crystal, space group, system, theory, remark, result
NbP2Pt, Pmc21, -, ML-DFT-r2SCAN, -, Drude plasma frequency 2.95 eV
CoSSb, P213, -, ML-r²SCAN+rVV10, -, incompressibility 127 GPa
Ti11AlZn15Au3, Cmm2, -, ML-DFT-r2SCAN, -, Drude plasma frequency 2.11 eV
Ta2CrC4, Ibam, (110) surface, ML-RPBE, -, DFT (RPBE) adsorption energy for C* 2.32 eV
amorphous HfSiO4 covered by crystalline CuZn, -, -, ML-DFT-r2SCAN, a learned potential made the glass; this method failed a lab check, "effective gate work function φ_m,eff 4.41 eV"
As4MgZn, F222, -, ML-r²SCAN+rVV10, without LO-TO splitting, highest optical phonon frequency at Γ 301 cm⁻¹
Ta0.55Si0.35Zr0.1O2.275 glass, -, -, ML-DFT-r2SCAN, a learned potential made the glass, total dielectric constant (electronic + ionic) 11.4
film of tetragonal Ti5Si4 (100) on cubic C (100), -, -, ML-r²SCAN+rVV10 with HSE06 band edges, this method failed a lab check, n-SBH 4.12 eV
NiO6Sr5, C2/m, -, ML-DFT-r2SCAN, without LO-TO splitting, highest optical phonon frequency at Γ 478 cm⁻¹
MnPdZn, Imma, -, ML-DFT-PBEsol, -, E_f -0.11 eV/atom
I41/amd HfSiO4(100) on R-3c Ga2O3(0001), -, -, ML-r²SCAN+rVV10 with HSE06 band edges, -, hole barrier from HfSiO4 into Ga2O3 -0.83 eV
Ge36Sb21Se17Te26 glass, -, -, ML-r²SCAN+rVV10, a learned potential made the glass, modulus of elasticity 29.3 GPa
amorphous Hf0.6Ti0.4O2–4H-SiC interface, -, -, ML-r²SCAN with hybrid band edges, a learned potential made the glass; this method failed a lab check, conduction band offset (Hf0.6Ti0.4O2 relative to 4H-SiC) 0.11 eV
B3AsTeSe2, Cm, -, ML-r²SCAN and r²SCAN+rVV10, -, ε(0) 9.2
film of orthorhombic Ni2Si (101) on tetragonal BaSrTi2O6 (100) [perovskite (110)], -, -, ML-r²SCAN+rVV10 with HSE06 band edges, this method failed a lab check, n-SBH 0.11 eV
Ag3Be2Hg2Na2S14Tl5 (711) surface, C2/m, -, ML-DFT-r2SCAN, -, ionization energy 5.26 eV